Output of a DFT surrogate for materials that may not exist (not first-principles results).

At the ML-r2SCAN+D3 level, amorphous Te-As-Si (21 at.% As and 14 at.% Si, balance Te) (remark: a learned potential made the glass) shows a predicted band gap (tail states excluded) of 1.11 eV.